# ML estimates (not calculations)

| Crystal | Space group | Case | Theory | Remark | Result |
|---|---|---|---|---|---|
| a-In20Sb13Te35As32 | - | - | ML-r²SCAN+rVV10 | a learned potential made the glass | formation energy per atom (E_form) -0.1 eV per atom |
| Tb2YEr3PdO10 | C2/c | temperature: 300 | ML-r2SCAN meta-GGA | - | Tr(κL)/3 of the isotopically pure material at 300 K (BTE, r2SCAN functional) 4 W/(m K) |
| HfTiGa8 | P4/mmm | - | ML-r2SCAN meta-GGA | - | B0 97 GPa |
| CrSi/AlGaAs2 (001) Schottky junction | - | - | ML-r2SCAN meta-GGA | - | energy per unit interface area 1.9 J/m2 |
| Li2MgI4 | Cmmm, #65 | Fe-for-Li substitution (Fe(Li)) | ML-HSE06 hybrid DFT | further charges may be stable | ε(+1/0) − Ev 2.4 eV |
| Li (110)/B-terminated aluminium diboride-structured NbB2 (0001) stack | - | - | ML-r²SCAN+rVV10 | this method failed a lab check | W_sep 3.4 J/m2 |
| MgZr3N | Pm-3m, #221 | - | ML-r2SCAN meta-GGA | - | estimated VBM–CBM gap 0.0 eV |
| Cu2In2GeS6(130) | Cc, #9 | - | ML-r²SCAN+rVV10 | - | specific surface energy 0.6 J/m2 |
| tetragonal Y2BiO2 (101)/trigonal BaZnO2 (0001) contact | - | - | ML-r²SCAN+rVV10 with HSE06 band edges | this method failed a lab check | Ec − EF at the interface 0.8 eV |
| cubic AgBr (111) on a cubic Si (100) substrate | - | - | ML-r²SCAN+rVV10 with HSE06 band edges | - | hole barrier from AgBr into Si -0.8 eV |
| cubic La2Hf2O7 (110) on a cubic HgF2 (111) substrate | - | - | ML-r²SCAN+rVV10 with HSE06 band edges | - | hole barrier from La2Hf2O7 into HgF2 1.2 eV |
| Zr2Co7Ir | Pm-3m, #221 | - | ML-r2SCAN meta-GGA | - | B0 182 GPa |
| Cr4OF11(110) | P2, #3 | from the bulk band edges | ML-HSE06 hybrid DFT | - | E_vac − E_VBM 9.4 eV |
| CsLiMgS2 | I-4m2, #119 | pair of Cs_Mg and Mg_Cs antisite defects, charge: 0 | ML-r²SCAN+rVV10 | - | defect formation energy E_form of a closely spaced antisite pair 3.5 eV |
| Y2In/AlN (10-10) Schottky junction | - | - | ML-r²SCAN with HSE06 band edges | this method failed a lab check | Ec − EF at the interface 2.5 eV |
| Na2V3O8 | P21212, #18 | - | ML-HSE06 hybrid DFT | - | estimated VBM–CBM gap 2.5 eV |